Q: What does ML-r2SCAN give for the amorphous silica/Ta₃Bi interface (remark: a learned potential made the glass)?
A: The unrelaxed work of separation is 0.29 J/m².

Task: estimate the ML-r2SCAN result for Ti at infinite dilution in nickel (Ni).
Answer: heat of solution from its element -1.45 eV

Q: What does ML-r²SCAN+rVV10 give for PbSe2F in R3m?
A: The mean electron effective mass is 0.46 electron masses.

Q: What does ML-r²SCAN+D3 give for Ca₂Te₃ glass (remark: a learned potential made the glass)?
A: The formation energy is -1.11 eV/atom.